{"formula": "Cu4FeGe2S7", "sg": "#5", "case": "V(S) defect, in the growth environment that most promotes this defect", "xc": "ML-r2SCAN with HSE06 band edges", "remark": "further charges may be stable", "formation energy with Fermi level in mid gap [eV]": 1.31}
{"formula": "SrCuAs", "sg": "#194", "case": "Sr(Cu) defect, in the growth environment that most promotes this defect", "xc": "ML-r2SCAN+rVV10 with HSE06 band edges", "remark": "further charges may be stable", "formation energy with Fermi level in mid gap [eV]": 3.10}
{"formula": "ordered In0.75Ga0.25As", "sg": "#215", "case": "Li(i) defect", "xc": "an ML model of the study of a defect (r2SCAN+rVV10, against HSE06's band edges)", "remark": "further charges may be stable", "defect's formation energy in mid-gap, under the growth that favours it [eV]": -0.13}
{"formula": "stannite Cu2CdSnTe4", "case": "Br(Te) defect, in the growth environment that most promotes this defect", "xc": "ML-r2SCAN+rVV10 with HSE06 band edges", "remark": "further charges may be stable", "formation energy with Fermi level in mid gap [eV]": 0.89}
{"formula": "manganese(II) titanate (MnTiO3)", "sg": "#148", "case": "F(O) defect", "xc": "an ML model of the study of a defect (r2SCAN+rVV10, against HSE06's band edges)", "remark": "further charges may be stable", "defect's formation energy in mid-gap, under the growth that favours it [eV]": -0.08}
{"formula": "ordered Hg0.2Mg0.8Se", "sg": "#160", "case": "V(Mg) defect, in the growth environment that most promotes this defect", "xc": "ML-r2SCAN with HSE06 band edges", "remark": "further charges may be stable", "formation energy with Fermi level in mid gap [eV]": 1.62}
{"formula": "BTa7O19", "sg": "P-6c2", "case": "interstitial B, in the growth that favours it most", "xc": "ML-r2SCAN with HSE06 band edges", "remark": "further charges may be stable", "formation energy with Fermi level in mid gap [eV]": -2.29}
{"formula": "MgSiAsP", "sg": "Cc", "case": "Tm on Mg's site, in the growth that favours it most", "xc": "ML-r2SCAN with HSE06 band edges", "remark": "further charges may be stable", "formation energy with Fermi level in mid gap [eV]": 1.61}
{"formula": "BaMgSbCl", "sg": "R-3m", "case": "Sb vacancy, in the growth that favours it most", "xc": "ML-r2SCAN+rVV10 with HSE06 band edges", "remark": "further charges may be stable", "formation energy with Fermi level in mid gap [eV]": 1.23}
{"formula": "zinc pyroarsenate (Zn2As2O7)", "sg": "#15", "case": "V(As) defect, in the growth environment that most promotes this defect", "xc": "ML-r2SCAN with HSE06 band edges", "remark": "further charges may be stable", "formation energy with Fermi level in mid gap [eV]": 6.31}
{"formula": "PtSnSe", "sg": "#29", "case": "P(Se) defect, in the growth environment that most promotes this defect", "xc": "ML-r2SCAN with HSE06 band edges", "remark": "further charges may be stable", "formation energy with Fermi level in mid gap [eV]": 0.82}
{"formula": "zirconium triselenide (ZrSe3)", "sg": "#11", "case": "As(Se) defect, in the growth environment that most promotes this defect", "xc": "ML-r2SCAN+rVV10 with HSE06 band edges", "remark": "further charges may be stable", "formation energy with Fermi level in mid gap [eV]": 1.19}